Machine-learning estimates, not calculations

When $\mathrm{C_{Si}}$-$\mathrm{Te_{Si}}$ in beta-carborundum is calculated with ML-predicted DFT-HSE06 (remark: shallow levels aren't counted), the (+/0) thermodynamic transition level above the valence band edge is 2.19 eV.

When Cl on O's site next to Mn on Ge's site in alpha-quartz GeO2 [P3121] is calculated with ML-estimated DFT-HSE06, the binding energy E$_b$ (Fermi level at the host's own trapped hole's level, positive = bound) is -0.48 eV.

We ran surrogate DFT-HSE06 on $\mathrm{Li_{Al}}$-$\mathrm{Sb_{Al}}$ in alpha-aluminium oxide (remark: shallow levels aren't counted) and found that its (2+/+) thermodynamic transition level above the valence band edge is 0.52 eV.

We ran surrogate DFT-r2SCAN on $\mathrm{V_{O}}$-mediated $\mathrm{As_{O}}$ diffusion in β-gallia (q = -1) and found that its migration barrier is 3.68 eV.

When $\mathrm{I_{O}}$-$\mathrm{V_{O}}$ in anatase titania is calculated with surrogate DFT-HSE06 (remark: shallow levels aren't counted), the (5+/3+) thermodynamic transition level below the conduction band edge is 2.56 eV.

We ran ML-estimated DFT-HSE06 on $\mathrm{N_{As}}$-$\mathrm{Te_{As}}$ in zinc-blende aluminium arsenide (remark: shallow levels aren't counted) and found that its (+/-) thermodynamic transition level above the valence band edge is 2.09 eV.

We ran ML-predicted DFT-HSE06 on $\mathrm{C_{Ca}}$-$\mathrm{O_{i}}$ in α-calcium difluoride (remark: shallow levels aren't counted) and found that its (3+/2+) thermodynamic transition level above the valence band edge is 0.7 eV.

We ran ML-predicted DFT-HSE06 on $\mathrm{Ag_{Si}}$-$\mathrm{Co_{i}}$ in diamond cubic elemental silicon [Fd-3m] and found that its binding energy E$_b$ (($\mathrm{Ag_{Si}}$–$\mathrm{Co_{i}}$)$^{×}$ from $\mathrm{Ag_{Si}}$′ + $\mathrm{Co_{i}}^{•}$, positive = bound) is 1.1 eV.

When interstitial aluminum diffusion in tetragonal zirconium oxide (q = +1) is calculated with ML-predicted DFT-HSE06, the migration barrier is 1.8 eV.

When Li on Hf's site next to interstitial C in monoclinic HfO2 [P21/c] is calculated with ML-predicted DFT-HSE06 (remark: shallow levels aren't counted), the (3-/5-) thermodynamic transition level above the valence band edge is 4.67 eV.

We ran surrogate DFT-HSE06 on $\mathrm{Fe_{Al}}$-$\mathrm{Re_{Al}}$ in wurtzite aluminium nitride [P6$_3$mc] (remark: shallow levels aren't counted) and found that its (0/-) thermodynamic transition level below the conduction band edge is 1.91 eV.

When interstitial molybdenum diffusion in cuprite dicopper oxide (q = +2) is calculated with ML-predicted DFT-r2SCAN, the migration barrier is 1.09 eV.

We ran surrogate DFT-HSE06 on $\mathrm{Li_{Ga}}$-$\mathrm{Cl_{i}}$ in wurtzite gallium(III) nitride [P6$_3$mc] and found that its binding energy E$_b$ (($\mathrm{Li_{Ga}}$–$\mathrm{Cl_{i}}$)′ from $\mathrm{Li_{Ga}}$′′ + $\mathrm{Cl_{i}}^{•}$, positive = bound) is 2.43 eV.

When $\mathrm{Ca_{Al}}$-$\mathrm{Sb_{La}}$ in rhombohedral lanthanum aluminum oxide [R-3c] is calculated with ML-DFT-HSE06, the binding energy E$_b$ (($\mathrm{Ca_{Al}}$–$\mathrm{Sb_{La}}$)′′′ from $\mathrm{Ca_{Al}}$′ + $\mathrm{Sb_{La}}$′′, positive = bound) is 0.09 eV.

When $\mathrm{Be_{Hf}}$-$\mathrm{La_{Zr}}$ in hafnium zirconate [Pc] (ordered alloy structure) is calculated with surrogate DFT-HSE06, the binding energy E$_b$ (Fermi level at the conduction band minimum, positive = bound) is 0.25 eV.

We ran surrogate DFT-HSE06 on C on In's site next to interstitial Be in zinc-blende InP [F-43m] and found that its binding energy E$_b$ (Fermi level at the conduction band minimum, positive = bound) is 2.31 eV.